Estimates from a network trained on simulations for materials that may not exist (not calculations):

SbRuS (space group Pbca, No. 61); ML-r²SCAN; magnetization M 0.000 Bohr magnetons per atom
Sr2AuP (space group R3m); ML-r²SCAN+rVV10; cohesive energy per atom 3.78 eV/atom
Y₃IrIn₃Si₂ (space group P6̄2m, No. 189); ML-r²SCAN; electronic DOS at the Fermi energy 0.228 per eV per atom
K7ZrTe3As4Au7 (space group P21/c), O on K's site; ML-HSE06 (remark: further charges may be stable); trap depth Ec − Et (1+/0) 1.21 eV
Al₃SiNi₄Ag₁₀ (space group C2/m, No. 12); ML-r²SCAN; interband contribution to ε2 at 0.75 eV 43.8
Sn₂PtO₄ (space group Pbam, No. 55); ML-r²SCAN; Young's modulus 77 GPa
ScZr₂Zn₃ (space group P4/mmm, No. 123); ML-r²SCAN; reflectance at 633 nm 54.2 %
RbErSiO4 (space group Pnma); ML-r²SCAN; combined IR intensity of all vibrational modes 4666 km/mol
C₁₄H₂₄Si₂ (space group C2/m, No. 12); ML-r²SCAN+rVV10; density-of-states mass of conduction electrons 3.7 m_0
ErReB₄ (space group Pbam, No. 55); ML-r²SCAN; elastic modulus c44 205.6 GPa
Mg2Co12Ge3Au4 (space group Fmmm); ML-r²SCAN; volume scaling exponent of the magnetic moment 0.65
Mn₄Cr₅Si₄O₂₂ (space group P1̄, No. 2); ML-r²SCAN+U; dE_g/dP 0 meV/GPa
Li₇Zr₇Nb₅O₃₀ (space group P3, No. 143); ML-r²SCAN+rVV10; volume 11.0 Å³ per atom
Ba2CrNbO6 (space group Fm-3m), at 300 K; ML-r²SCAN; lattice thermal diffusivity αL 4.0 mm²/s
Ba₂CaMn₄In₂ (space group P6₃/mmc, No. 194); ML-r²SCAN+rVV10; magnetization 0.001 T
Co₂AsP (space group Pmm2, No. 25); ML-r²SCAN; interband contribution to ε2 at 3 eV 11.3
Gd₂Au₄Ga₃Si (space group P4̄m2, No. 115); ML-r²SCAN; solar absorptivity of the opaque material 39.0 %
Al₃Sc(111)–SrO(110) interface; ML-r²SCAN+rVV10; interfacial distance 2.32 Å
RbNiAg₆GeF₁₁ (space group P6₃/mmc, No. 194); ML-r²SCAN+U; largest atom-resolved magnetic moment 1.67 μB
Zr₆SnO (space group I4/mmm, No. 139); ML-r²SCAN; ρ0λ product 20.0 ×10⁻¹⁶ Ω m²
BeO (space group P63mc), Ga on Be's site, in the growth that favours it most; ML-r²SCAN with HSE06 band edges (remark: further charges may be stable); E_f(q = -1, EF = E_VBM) 11.59 eV
LaIrZnAl₂ (space group P4/mmm, No. 123); ML-r²SCAN; density of states at the Fermi energy including spin-orbit interaction 0.348 per eV per atom
C₈H₆BrIN₂O₃ (space group P1̄, No. 2); ML-r²SCAN + SOC; k-linear conduction-band spin-splitting coefficient 0.0000 eV Å
BO₁₀N₂H₈Br₂ (space group Cmmm, No. 65); ML-HSE06; n_max − n_min 0.177